Machine-learning estimates, not calculations

monoclinic HfO2, Mg-on-Hf substitution with the Cd_Hf substitutional defect as its nearest neighbour by ML-predicted HSE06 => pair binding energy (Cd_Hf(-1) + Mg_Hf(0) → Cd_Hf–Mg_Hf(-1)) 1.02 eV